Learned estimates of DFT results for real and hypothetical materials (not calculations).

We ran ML-HSE06 + spin-orbit coupling on the interface of InAlAs (In fraction 0.5) with InGaAs (In fraction 0.9375) (substrate: GaSb(001)) (remark: this method failed a lab check) and found that its CBO (In0.9375Ga0.0625As relative to In0.5Al0.5As) is -0.6 eV. When a-SiAsTe (atomic ratio Si:As:Te = 26:24:50) is calculated with ML-r²SCAN+rVV10 (remark: a learned potential made the glass), the Young's modulus (Y) is 20 GPa. We ran ML-r2SCAN on amorphous SiO2/HfO2 with an oxide layer of 75% Th and 25% Mg (remark: a learned potential made the glass; this method failed a lab check; the HfO2 is largely crystalline) and found that its change in threshold voltage is -0.39 V. We ran ML-r²SCAN+U and HSE06 on monoclinic Co2Sr3BrO5F [C2/m, No. 12] and found that its optical permittivity ε_opt is 4.2. We ran ML-r2SCAN on triclinic Y18Sn11As3 [P1, No. 1] and found that its E_f is -1.0 eV atom⁻¹. We ran ML-r²SCAN with HSE06's shift on amorphous Hf39Si34Al27 oxynitride with 50% N (remark: a learned potential made the glass; this method failed a lab check) and found that its predicted optical gap E_opt from Tauc extrapolation is 3.9 eV. We ran ML-r²SCAN+rVV10 on Y2Lu3Nb3C8 [R-3m] and found that its incompressibility is 191 GPa. We ran ML-r2SCAN on AlGeRh14 [I-4m2] and found that its shear elastic modulus is 126 GPa. We ran ML-r²SCAN with hybrid band edges on a film of a-La0.5Si0.5O1.5N0.17 on WS2 monolayer (remark: a learned potential made the glass; this method failed a lab check) and found that its conduction band offset (La0.5Si0.5O1.5N0.17 minus WS2) is 2.9 eV. When monoclinic MoHg2O4 [C2/c, No. 15] (at 300 K) is calculated with ML-r²SCAN+rVV10, the lattice contribution to thermal conductivity in the isotopically pure limit is 2.1 W m⁻¹ K⁻¹. We ran ML-r2SCAN on the (10-10) surface plane of hexagonal PbIr2Tb [P63/mmc, No. 194] and found that its surface energy σ is 1.2 J/m^2. When tetragonal InCdYTe3 [P42/m, No. 84] is calculated with ML-r²SCAN+rVV10, the me* is 0.5 m_e. When tetragonal Rh12MnCr3 [P4/mmm, No. 123] is calculated with ML-PBEsol, the incompressibility is 275 GPa. When tetragonal Ru2Rh4AlMg [P4/mmm, No. 123] is calculated with ML-r2SCAN, the incompressibility is 223 GPa. When a Mg-for-Li substitution in rhombohedral Li2S5O16 [R-3c, No. 167] is calculated with ML-DD-RSH-CAM (remark: further charges may be stable), the (+1/0) donor level above the valence band is 7.6 eV. When orthorhombic NaKSe [Pnma, No. 62] is calculated with ML-r2SCAN, the ion-clamped dielectric constant (r²SCAN) is 3.6. When orthorhombic Ir3TaTi2 [Pmma, No. 51] is calculated with ML-r2SCAN, the predicted bandgap energy is 0.0 eV. When MgCuIrNi [I-4m2] is calculated with ML-r2SCAN, the plasma energy ħω_p is 4.6 eV. When CuS on diamond(001) is calculated with ML-r²SCAN with HSE06 band edges (remark: this method failed a lab check), the φBn is 4.1 eV. We ran ML-r2SCAN on the F-terminated diamond(110)/YCu5 interface and found that its interface energy per unit area is -4.1 J/m^2. When P6/mmm TiB2(10-11) on Pnma ScAlO3(110) is calculated with ML-r²SCAN+rVV10 with HSE06 band edges (remark: this method failed a lab check), the φBn is 2.5 eV. We ran ML-r2SCAN on monoclinic Ge2Al3O6 [C2/c, No. 15] and found that its predicted bandgap energy is 0.2 eV. We ran ML-r2SCAN on orthorhombic AlNi3Ti2 [Cmmm, No. 65] and found that its intrinsic resistivity at 300 K is 56 μΩ-cm. When a single arsenic impurity atom in β-W is calculated with ML-r2SCAN, the solution energy relative to the elemental solute is 1.5 eV.